README: all listed values are machine-learned estimates of what the stated method would give and should not be cited as calculations or measurements. Some random noise has been added.

In ML-estimated HSE06, the binding energy Eb (neutral defects, positive means attraction) associated with Y on Si's site next to interstitial Zr in zinc-blende SiGe (F-43m, an ordered alloy) is about 2.2 eV.
Entry for Nb on Ge's site next to Re on Si's site in zinc-blende SiGe (F-43m, an ordered alloy): ML-estimated HSE06 association energy for neutral pair from neutral constituents (energy cost of separating the pair) = 2.2 eV.
System: substitutional boron on the germanium site neighboring the boron interstitial (B_{Ge}–B_{i}) in zinc-blende Si0.5Ge0.5 (an ordered alloy); functional: ML-estimated HSE06; pairing energy (energy released on pairing) for neutral pair from neutral constituents: 2.4 eV.
For a system consisting of a complex of an interstitial Co atom and Si-site Pt in zinc-blende GeSi (ordered alloy phase), the ML-estimated HSE06 E_b for neutral pair from neutral constituents (> 0 is attractive) is 1.57 eV.
If ML-estimated HSE06 is used for the dopant-decorated vacancy Si4V in diamond-cubic Ge (Fd-3m) with an extra Mn atom between lattice sites attached (remark: all defects neutral), the resulting stepwise interstitial binding energy is about 4.12 eV.
System: the N_Si-Cr_i associate in zincblende SiGe (an ordered alloy); functional: ML-estimated HSE06; E_b (energy cost of separating the pair) for neutral defects: 2.4 eV.
Checked the ML-estimated HSE06 stepwise interstitial binding energy for the F_i defect trapped by a complex of one vacancy and four Sb on adjoining lattice sites in Si-I (remark: all defects neutral) and got about 0.33 eV.
The entry for a Hf interstitial paired with a Co interstitial in diamond cubic silicon records the ML-estimated HSE06 association energy (neutral defects, energy cost of separating the pair) as about 1.98 eV.
This section concerns the N interstitial trapped by a cluster of one C substituted next to a vacancy in α-germanium (remark: all defects neutral), whose binding energy of the added interstitial in ML-estimated HSE06 is about 3.0 eV.
The ML-estimated HSE06 number for the E<sub>b</sub> (positive means attraction) for neutral defects of interstitial Au next to interstitial O in diamond cubic Si (Fd-3m) is 0.6 eV.
For the Pt-Sb pair (Pt_Ge–Sb_Si) in zinc-blende SiGe (an ordered alloy), ML-estimated HSE06 gives the pairing energy for neutral pair from neutral constituents (positive = bound) as about 1.6 eV.
The predicted binding energy of the added interstitial for diamond-cubic Ge (Fd-3m) containing one Fe atom in an interstitial position attached to a single Sn4V defect (remark: all defects neutral), using ML-estimated HSE06, is 2.1 eV.
